# Learned estimates of DFT results

At the ML-r²SCAN+rVV10 with HSE06 band edges level, a SiC(110) [F-43m]/trigonal SiO2(01-11) stack shows a valence band step from SiO2 to SiC of 2.85 eV. At the ML-DD-RSH-CAM level, a missing hydrogen atom in LiMgCdNiH7 [P1] (remark: further charges may be stable) shows a (0/−) thermodynamic transition level above the valence band edge of 2.86 eV.